These calculated values have been blurred a little, so none is exact.

We report the approximate HSE06 + SOC hole barrier from In$_{0.5}$Ga$_{0.5}$As into In$_{0.875}$Ga$_{0.125}$As$_{0.1875}$P$_{0.8125}$ for the Ga$_{0.5}$In$_{0.5}$As/In$_{0.875}$Ga$_{0.125}$As$_{0.1875}$P$_{0.8125}$ heterojunction, pseudomorphic on InP(001) as about 0.33 eV.
Density functional theory with approximate HSE06 + SOC puts the hole barrier from Ge into Si for the Ge/Si heterojunction, pseudomorphic on Si$_{0.65625}$Ge$_{0.34375}$(110) at about 0.93 eV.
The entry for the SrZrO$_3$/LaIn$_{0.5}$Ga$_{0.5}$O$_3$ heterojunction, pseudomorphic on LaGa$_{0.5}$In$_{0.5}$O$_3$(001) records the approximate dielectric-dependent hybrid + SOC hole barrier from SrZrO$_3$ into LaGa$_{0.5}$In$_{0.5}$O$_3$ as about -0.56 eV.
Note on the β-Al$_{0.5}$In$_{0.25}$Ga$_{1.25}$O$_3$/β-Ga$_{1.75}$In$_{0.25}$O$_3$ heterojunction, pseudomorphic on β-Ga$_2$O$_3$($\bar{2}$01) (remark: this method failed a lab check: barrier for holes): hole barrier from β-Al$_{0.5}$In$_{0.25}$Ga$_{1.25}$O$_3$ into β-In$_{0.25}$Ga$_{1.75}$O$_3$ with approximate dielectric-dependent hybrid + SOC is 0.10 eV.
The short answer is that the approximate HSE06 + SOC hole barrier from Ge into Cd$_{0.0625}$Mg$_{0.9375}$S$_{0.875}$Te$_{0.125}$ for the Ge/Cd$_{0.0625}$Mg$_{0.9375}$S$_{0.875}$Te$_{0.125}$ heterojunction, pseudomorphic on Ge(110) is about 2.47 eV.
Checked the approximate HSE06 + SOC hole barrier from GaAs$_{0.25}$Sb$_{0.75}$ into In$_{0.125}$Al$_{0.625}$Ga$_{0.25}$Sb for the GaSb$_{0.75}$As$_{0.25}$/In$_{0.125}$Al$_{0.625}$Ga$_{0.25}$Sb heterojunction, pseudomorphic on InAs(001) and got 0.1 eV.
The approximate dielectric-dependent hybrid + SOC value of the hole barrier from BaZr$_{0.75}$Sn$_{0.25}$O$_3$ into YLuO$_3$ for the BaSn$_{0.25}$Zr$_{0.75}$O$_3$/YLuO$_3$ heterojunction, pseudomorphic on BaZr$_{0.75}$Sn$_{0.25}$O$_3$(001) is -0.71 eV.
Method: approximate HSE06 + SOC; property: hole barrier from ZnSe$_{0.6875}$Te$_{0.3125}$ into In$_{0.3125}$Al$_{0.3125}$Ga$_{0.375}$As$_{0.3125}$P$_{0.25}$Sb$_{0.4375}$; structure: the ZnTe$_{0.3125}$Se$_{0.6875}$/In$_{0.3125}$Al$_{0.3125}$Ga$_{0.375}$As$_{0.3125}$P$_{0.25}$Sb$_{0.4375}$ heterojunction, pseudomorphic on InP(110); value: -0.7 eV.
Property: hole barrier from In$_{0.625}$Al$_{0.375}$As$_{0.875}$P$_{0.125}$ into In$_{0.875}$Al$_{0.125}$As$_{0.0625}$P$_{0.9375}$; system: the In$_{0.625}$Al$_{0.375}$As$_{0.875}$P$_{0.125}$/In$_{0.875}$Al$_{0.125}$As$_{0.0625}$P$_{0.9375}$ heterojunction, pseudomorphic on InP(001); approximate HSE06 + SOC value: 0.5 eV.
[approximate HSE06 + SOC] The hole barrier from GaAs into In$_{0.4375}$Al$_{0.1875}$Ga$_{0.375}$P for the GaAs/In$_{0.4375}$Al$_{0.1875}$Ga$_{0.375}$P heterojunction, pseudomorphic on GaAs(110) is about 0.6 eV.
In the approximate HSE06 + SOC description of the InP/In$_{0.9375}$Ga$_{0.0625}$As$_{0.3125}$P$_{0.6875}$ heterojunction, pseudomorphic on InP(001), the hole barrier from InP into In$_{0.9375}$Ga$_{0.0625}$As$_{0.3125}$P$_{0.6875}$ is about -0.32 eV.
For reference, the approximate HSE06 + SOC hole barrier from AlAs into InP for the AlAs/InP heterojunction, pseudomorphic on In$_{0.8125}$Al$_{0.1875}$P(001) is about -0.21 eV.
Note that the approximate HSE06 + SOC hole barrier from Al$_{0.0625}$Ga$_{0.9375}$As into AlAs$_{0.875}$P$_{0.125}$ for Al0.0625Ga0.9375As/AlAs0.875P0.125 on GaAs(110) is about 0.6 eV.
